Estimated by a model fitted to DFT

When Nb occupying one Si site and a single P atom replacing O on neighbouring sites in α-quartz SiO2 is calculated with ML-HSE06, the binding energy associated with Nb_Si(+1) + P_O(+1) → Nb_Si–P_O(+2) is 0.05 eV.

We ran surrogate HSE06 on the S-on-N substitution and Nb at a site normally held by B on neighbouring sites in c-BN (remark: shallow levels aren't counted) and found that its E(+1/0) − E_VBM is 4.27 eV.

We ran ML-estimated HSE06 on Mo on Ti's site next to Sn on Ti's site in rutile TiO2 [P42/mnm] and found that its binding energy (positive if they attract) (Mo_Ti(+2) + Sn_Ti(0) → Mo_Ti–Sn_Ti(+2)) is -0.01 eV.

When a vacant Ga site paired with a Li interstitial in zinc-blende GaP is calculated with estimated HSE06 (remark: shallow levels aren't counted), the (+1/0) level measured from the valence band maximum is 0.02 eV.

We ran ML-predicted r2SCAN on the -2 state of the C interstitial in SiGe [F-43m] (ordered zinc-blende) and found that its long-range migration barrier is 0.83 eV.

We ran ML-predicted HSE06 on Lu at a site normally held by Hf adjacent to Sr occupying one Hf site in polar orthorhombic HfO2 and found that its reaction energy gain for Lu_Hf(-1) + Sr_Hf(-2) → Lu_Hf–Sr_Hf(-3) is -0.3 eV.

We ran ML-estimated HSE06 on a complex of In at a Zr site and a vacancy on the O site in HfZrO4 [Pc] (an ordered alloy) (remark: shallow levels aren't counted) and found that its thermodynamic +2/+1 level above the valence band is 0.41 eV.

We ran surrogate HSE06 on the nearest-neighbour pair of a single In atom replacing Si and interstitial F in orthorhombic Si2N2O and found that its binding energy for all-neutral constituents is 1.3 eV.

When a single Cl interstitial adjacent to the C_Ga substitutional defect in wurtzite GaN [P63mc] is calculated with ML-HSE06 (remark: shallow levels aren't counted), the +1/0 level relative to the VBM is 2.18 eV.

We ran surrogate HSE06 on C at an interstitial site as a nearest neighbour of one Ti atom in place of a host W atom in 2H-WSe2 and found that its binding energy (Fermi level at the conduction band's bottom) is 0.95 eV.

When the interstitial Co atom with charge +3 in cuprite Cu2O is calculated with ML-predicted r2SCAN, the migration barrier is 0.8 eV.

When the +1 state of the Mo interstitial in zinc-blende InP is calculated with ML-estimated r2SCAN, the rate-limiting migration barrier is 1.08 eV.

We ran ML-HSE06 on a complex of Ca in place of one Zr atom and a Sn atom occupying a Zr site in monoclinic ZrO2 [P21/c] and found that its binding energy (positive if they attract) (between neutral defects) is 0.41 eV.

We ran ML-estimated r2SCAN on Fe in interstitial configuration [+3] in ZnSe [F-43m] (zinc-blende) and found that its diffusion barrier is 0.77 eV.

We ran ML-estimated r2SCAN on migration of interstitial Cd in YOF [R-3m] (rhombohedral, charge +2) and found that its rate-limiting migration barrier is 1.66 eV.

We ran ML-estimated HSE06 on a Ca dopant on an Al site adjacent to vanadium at an interstitial site in corundum (alumina) and found that its binding energy E_b for Ca_Al′ + vanadium_i^{••} → (Ca_Al-vanadium_i)^{•} (energy released on pairing) is 1.16 eV.

We ran ML-estimated HSE06 on the nearest-neighbour configuration of the Nb_Y substitutional defect and one Ca atom in place of a host Y atom in bixbyite Y2O3 (remark: shallow levels aren't counted) and found that its ε(0/-1) − E_V is 4.43 eV.

When Ag on Ga's site next to Se on As's site in zinc-blende GaAs [F-43m] is calculated with ML-estimated HSE06, the binding energy of the complex formed via Ag_Ga(-2) + Se_As(+1) → Ag_Ga–Se_As(-1) is 0.93 eV.

When diffusing Co interstitials [+1] in 3C-SiC is calculated with surrogate r2SCAN, the long-range migration barrier is 2.46 eV.

When a single Cd atom replacing La immediately neighbouring the Si_La substitutional defect in A-type La2O3 is calculated with estimated HSE06 (remark: shallow levels aren't counted), the E(0/-2) − E_VBM is 4.73 eV.

When Ca on Ge's site next to Hf on Ge's site in rutile GeO2 is calculated with surrogate HSE06 (remark: shallow levels aren't counted), the distance of the 0/-1 level below the conduction band is 2.68 eV.

We ran ML-HSE06 on Se on Ge's site next to interstitial Li in Ge-I and found that its binding energy when E_F lies at the conduction band's bottom is 0.16 eV.

We ran estimated HSE06 on Sc replacing a Ce atom next to a Na atom at an interstitial site in fluorite CeO2 (remark: shallow levels aren't counted) and found that its energy of the +1/0 transition below the conduction band bottom is 2.77 eV.

We ran ML-predicted HSE06 on the Cu_i-Ga_i pair in β-Ga2O3 [C2/m] and found that its charge-conserving binding energy for Cu_i(+2) + Ga_i(+3) → Cu_i–Ga_i(+5) is -1.46 eV.